Surrogate-model predictions for materials that may not exist (not simulated directly):

We ran ML-r2SCAN+rVV10 on a neutral vacancy on the Cr sublattice (VCr) in CrS3 (space group Pnma) (Cr-rich chemical potentials) and found that its energy of formation is 4.1 eV.